Machine-learning estimates, not calculations

## Pnnm Pd2B(101)/P63/mmc V2GaC(0001) junction
ML-estimated r2SCAN+rVV10 results
work per unit area to separate the interface into two free surfaces: 4.74 J/m2

## Imm2 Cu2SnTe3(101) on P63mc ZnS(10-10) [4H polytype]
ML-estimated r2SCAN+rVV10 results
remark: this method failed a lab check: work of separation
work per unit area to separate the interface into two free surfaces: 0.5 J/m2

## Cmcm FeAl6(111)/Fm-3m Al(111) junction
ML-estimated r2SCAN+rVV10 results
work per unit area to separate the interface into two free surfaces: 1.81 J/m2

## Im-3m Li(110) on P42/mnm MgF2(100)
ML-estimated r2SCAN+rVV10 results
remark: this method failed a lab check: work of separation
work per unit area to separate the interface into two free surfaces: 0.64 J/m2